Surrogate-model predictions

With ML-predicted HSE06, we obtain for Au on the Si site paired with a Si vacancy, q = +1 in SiC (P63mc) (4H) a rate-limiting migration barrier of 4.55 eV.